| Crystal | Space group | System | Functional | Remark | (+1/0) defect level above the top of the valence band [eV] |
|---|---|---|---|---|---|
| AlSeP3 | Pnma | S on P's site | ML-DD-RSH-CAM | further charges may be stable | 1.0 |
| Sr2GaSiP | P21/m, monoclinic | Ga-on-Sr antisite defect (GaSr) | ML-hybrid DFT (HSE06) | further charges may be stable | 0.4 |
| SrSnO3 | P21/c | interstitial Sr | ML-hybrid DFT (HSE06) | further charges may be stable | 3.8 |
| LaIn3Se6 | P21/m, monoclinic | native In interstitial (In_i) | ML-r²SCAN+rVV10 with HSE06 band edges | further charges may be stable | 1.1 |
| alpha-bismuth tetratitanate | - | Fr atom occupying an O lattice site (FrO) | ML-r²SCAN with HSE06 band edges | further charges may be stable | 3.1 |
| BaMoO3(SeO3) | P21/c | Y on Ba's site | ML-r²SCAN with HSE06 band edges | further charges may be stable | 3.3 |
| Mg2Cd3Se5 | I-4m2, tetragonal | Tb atom occupying a Cd lattice site (TbCd) | ML-hybrid DFT (HSE06) | further charges may be stable; 4f levels left out | 2.2 |
| ZnIn2O4 (zinc indate) | Fd-3m, cubic | F atom occupying an O lattice site (FO) | ML-r²SCAN with HSE06 band edges | further charges may be stable | 2.9 |